Estimated by a model fitted to DFT

estimated hybrid DFT (HSE06) predicts that a nearest-neighbor Mg_Hf–Co_i pair in ferroelectric orthorhombic HfO2 (remark: shallow levels aren't counted) has a (+/0) level relative to the valence band maximum of 2.19 eV.

ML-estimated hybrid DFT (HSE06) gives Be on B's site next to interstitial Cr in h-BN (P63/mmc) (remark: shallow levels aren't counted) a (0/-) level relative to the valence band maximum of 4.98 eV.

surrogate hybrid DFT (HSE06) predicts that a nearest-neighbor F_As–V_As pair in cubic BAs (remark: shallow levels aren't counted) has a (+/0) level relative to the valence band maximum of 0.91 eV.

ML-hybrid DFT (HSE06) predicts that a nearest-neighbor Li_Al–V_Al pair in corundum (Al2O3) (remark: shallow levels aren't counted) has a (0/-) level relative to the valence band maximum of 1.61 eV.